KCuHfTe3 (Cmcm), at 300 K by ML-r²SCAN+rVV10 → median lifetime (heat carriers) 8.4 ps
monoclinic PdZn3 (P2_1/m, no. 11) by ML-r2SCAN meta-GGA → elastic constant (C44) 44.4 GPa
Hf2Si on Ge(001) by ML-r²SCAN with HSE06 band edges (remark: this method failed a lab check) → hole barrier 0.17 eV
4H silicon carbide (10-10) grown on P2/c magnesium tungstate (010) by ML-r²SCAN+rVV10 with HSE06 band edges → conduction offset (film less substrate) 1.36 eV